README: all listed values are machine-learned estimates of what the stated method would give and should not be cited as calculations or measurements. Some random noise has been added.

Surrogate r2SCAN interfacial segregation energy (energy at the preferred interface site, taking the semiconductor interior as zero) for Pt7Cu on Si(110) with N at an interstitial site at the interface (remark: an idealized interface): -2.3 eV.
Going by surrogate r2SCAN, the segregation energy (energy change on moving the dopant from inside the semiconductor to its most stable interface site) for the Zn_i defect sitting between the Ni3Sn4 film and the Ge(110) surface (remark: an idealized interface) should be -1.9 eV.
At the surrogate r2SCAN level, the interfacial segregation energy (energy at the preferred interface site, taking the semiconductor interior as zero) for a substitutional Sn atom at the interface that Si(111) forms with Pb (remark: an idealized interface) is -0.63 eV.
Our surrogate r2SCAN estimate of the dopant segregation energy (positive if the dopant prefers the semiconductor interior to every interface site) for a single vanadium interstitial located at the Si(001)/amorphous Sc0.6La0.4O1.5 boundary (remark: an idealized interface; a learned potential made the glass) is -2.57 eV.
Applied to the amorphous Ta0.7La0.3O2.2/Si(001) interface with N at a site normally held by Si (remark: an idealized interface; a learned potential made the glass), surrogate r2SCAN gives the interfacial dopant segregation energy as -1.4 eV.
Surrogate r2SCAN | Sn occupying one Si site at the amorphous Zr0.6Tm0.4O1.54N0.17/Si(001) interface (remark: an idealized interface; a learned potential made the glass) | dopant segregation energy | -0.6 eV
The value we adopt for the surrogate r2SCAN segregation energy per dopant atom of the S_i defect at the Si(110) face beneath a layer of TaC (remark: an idealized interface) is about -2.7 eV.
Using surrogate r2SCAN, we find that the interface segregation energy for substitutional Mg sitting between the PtAl2 film and the Ge(001) surface (remark: an idealized interface) is -2.01 eV.
